Every entry in this file is a machine-learned estimate of what the listed functional would return, not a calculated or measured result. Some random noise has been added.

For the binding energy (separated minus paired, all defects neutral) of germanium with the Mo_i defect sitting right next to the Ru-on-Ge substitution, surrogate HSE06 yields 1.4 eV.
The predicted relaxed work of adhesion for an interface holding 2.7 atoms of F per square nanometre between Ag(001) and tugarinovite-type WO2(111) (remark: this method has passed no lab check, and failed one on pairs that react), using surrogate r2SCAN+rVV10, is 0.9 J/m².
Next is a defect pair in diamond with an interstitial Zr atom next to the Cd-on-C substitution, where surrogate HSE06 puts the binding energy (cost of moving the two defects far apart, all species neutral) at 6.3 eV.
With exchange and correlation described by surrogate r2SCAN, the bulk-to-interface transfer energy (dopant energy at the best interface site minus that in the semiconductor) for an interstitial Au atom at the boundary between Ge(110) and a film of Rh (remark: an idealized interface) is about -2.42 eV.
We consider an interstitial Li atom directly beside Ba occupying one Si site in SiGe, for which the surrogate HSE06 pair binding energy (neutral charge states, negative if unbound) is about 1.9 eV.
When the Cd-on-Si substitution immediately neighbouring the vanadium interstitial in SiGe is treated with surrogate HSE06, the pair binding strength (energy by which the neutral pair lies below its separate neutral constituents) is about 1.9 eV.
For W(110) on SiO2(0001) (quartz structure) with Cl at 0.91 monolayer coverage trapped beneath the film (remark: this method failed a lab check: a work of adhesion's change between two substrates), the separation energy per unit area (after relaxation, impurity kept on the side that minimizes the energy) expected from surrogate r2SCAN+rVV10 is about 0.3 J/m2.
For reference, the surrogate HSE06 pair binding energy (neutral charge states, negative if unbound) for Al occupying one Si site adjacent to one Ni atom in an interstitial position in Si (Fd-3m) is 1.4 eV.
With the surrogate HSE06 functional, the binding energy (separated minus paired, all defects neutral) for the first-neighbour pair formed by a single Se atom replacing O and substitutional N on the O site in HfO2 (Pca21) works out to 0.3 eV.
This section concerns the Pd_i defect directly beside a single Be atom replacing Ge in SiGe (F-43m), whose pair dissociation energy (energy needed to split the neutral pair into isolated neutral defects) in surrogate HSE06 is 1.46 eV.
What does surrogate HSE06 give for the defect-pair binding energy of WSe2 (P63/mmc) with Ca occupying one W site sitting right next to Ca on the W sublattice (remark: all defects neutral)? 0.6 eV.
The interstitial trapping energy obtained with surrogate HSE06 for a single C interstitial bound to a single BV defect in Si (remark: all defects neutral) is about 5.47 eV.
